Machine-learning estimates (not simulated directly).

formula & symmetry & method & mean electron effective mass [electron masses] \\
\hline
CaBeSbO4F & Cc, monoclinic & ML-DFT-r2SCAN & 0.53 \\